Estimates from a network trained on simulations for materials that may not exist:

Calculations on Sr4MgSe5 [R-3m] with ML-r2SCAN+rVV10 yield an elastic stiffness constant C44 of 36 GPa.

Calculations on Ba4Hf3O10 [Cm] with ML-r2SCAN yield an elastic stiffness constant C44 of 69 GPa.

With ML-r2SCAN, we obtain for Sc2Pd4GaSi [Amm2] an elastic stiffness constant C44 of 53 GPa.

Calculations on La3GaNi18Mo3Rh3 [Amm2] with ML-r2SCAN yield an elastic stiffness constant C44 of 61 GPa.

With ML-r2SCAN+U, we obtain for Ge2InC5 [Pbam] an elastic stiffness constant C44 of 28 GPa.

With ML-r2SCAN, we obtain for U4Os7Ge6 [Im-3m] an elastic stiffness constant C44 of 109 GPa.

With ML-r2SCAN, we obtain for La2Cu2Ag3 [C2/m] an elastic stiffness constant C44 of 27 GPa.

With ML-r2SCAN, we obtain for LuMnPb2 [Pbam] an elastic stiffness constant C44 of 31 GPa.

Calculations on MnAuO3 [Amm2] with ML-r2SCAN+U yield an elastic stiffness constant C44 of 26 GPa.

With ML-r2SCAN, we obtain for Zr3Pd2Au [P-3m1] an elastic stiffness constant C44 of 20 GPa.

Calculations on MnTeSe [P-6m2] with ML-r2SCAN+rVV10 yield an elastic stiffness constant C44 of 9 GPa.

With ML-r2SCAN, we obtain for Ga4SiGe6Pt2Au3 [I4/mmm] an elastic stiffness constant C44 of 21 GPa.

Calculations on Zn3IrS4F2 [Pnma] with ML-r2SCAN+U yield an elastic stiffness constant C44 of 24 GPa.

Calculations on SrCa3Pd4 [P4/mmm] with ML-r2SCAN yield an elastic stiffness constant C44 of 22 GPa.

With ML-r2SCAN, we obtain for Ta2P5 [Pnma] an elastic stiffness constant C44 of 98 GPa.

Calculations on Ba3Ra3La2B2O12 [R-3c] with ML-r2SCAN yield an elastic stiffness constant C44 of 31 GPa.

Calculations on Ag5Cu [Cmmm] with ML-r2SCAN yield an elastic stiffness constant C44 of 48 GPa.

With ML-r2SCAN, we obtain for Ca2Cu3Pt [R-3m] an elastic stiffness constant C44 of 38 GPa.

Calculations on Fe3AlGa3Ge2 [R3m] with ML-r2SCAN yield an elastic stiffness constant C44 of 50 GPa.

With ML-r2SCAN, we obtain for Hf5GeB2 [I4/mcm] an elastic stiffness constant C44 of 110 GPa.

Calculations on NaYbS2 [Amm2] with ML-r2SCAN+rVV10 yield an elastic stiffness constant C44 of 21 GPa.

Calculations on Ir2LaGe [P4/mmm] with ML-r2SCAN yield an elastic stiffness constant C44 of 44 GPa.

With ML-r2SCAN, we obtain for MnCoBi [Fm-3m] an elastic stiffness constant C44 of 49 GPa.

Calculations on Li4Ba3As4 [Immm] with ML-r2SCAN+rVV10 yield an elastic stiffness constant C44 of 25 GPa.